RuAl(110) in contact with WSi-terminated W5Si3-structured W5Si3(110)
functional: ML-r²SCAN+rVV10
remark: this method failed a lab check
separation work: 4.66 J/m2

Cu3Au(111) in contact with C49-structured HfSi2(101)
functional: ML-r²SCAN+rVV10
remark: this method failed a lab check
separation work: 2.75 J/m2

Bi(0001) in contact with scheelite-structured LiYF4(112)
functional: ML-r²SCAN+rVV10
remark: this method failed a lab check
separation work: 0.20 J/m2

La(111) in contact with orthorhombic perovskite-structured NaTaO3(010)
functional: ML-r²SCAN+rVV10
remark: this method failed a lab check
separation work: 1.24 J/m2

Pd(001) in contact with C40-structured NbSi2(11−21)
functional: ML-r²SCAN+rVV10
remark: this method failed a lab check
separation work: 4.56 J/m2

Fe(110) in contact with FeSi-structured CoSi(001)
functional: ML-r²SCAN+rVV10
remark: this method failed a lab check
separation work: 4.13 J/m2

Ag(001) in contact with scheelite-structured CaWO4(001)
functional: ML-r²SCAN+rVV10
remark: this method failed a lab check
separation work: 0.47 J/m2

K(110) on TiO2(110) (brookite structure)
functional: ML-r²SCAN+rVV10
remark: this method failed a lab check
separation work: 1.18 J/m2

In(101) in contact with bismite-structured Bi2O3(010)
functional: ML-r²SCAN+rVV10
remark: this method failed a lab check
separation work: 0.50 J/m2

Al(111) on LaAlO3(10−10) (rhombohedral perovskite structure)
functional: ML-r²SCAN+rVV10
remark: this method failed a lab check
separation work: 0.99 J/m2

Bi(0001) in contact with ζ-Fe2N-structured Mo2C(101)
functional: ML-r²SCAN+rVV10
remark: this method failed a lab check
separation work: 1.73 J/m2

Na(110) in contact with Hf-terminated orthorhombic perovskite-structured SrHfO3(010)
functional: ML-r²SCAN+rVV10
remark: this method failed a lab check
separation work: 0.81 J/m2

Pt(001) in contact with anti-CdI2-structured Ta2C(01−11)
functional: ML-r²SCAN+rVV10
remark: this method failed a lab check
separation work: 5.07 J/m2

W(110) in contact with orthorhombic perovskite-structured LaInO3(100)
functional: ML-r²SCAN+rVV10
remark: this method failed a lab check
separation work: 2.78 J/m2

Pb(001) in contact with rock salt-structured HfN(110)
functional: ML-r²SCAN+rVV10
remark: this method failed a lab check
separation work: 1.79 J/m2

Pt(111) on Mo2C(110) (ζ-Fe2N structure)
functional: ML-r²SCAN+rVV10
remark: this method failed a lab check
separation work: 4.53 J/m2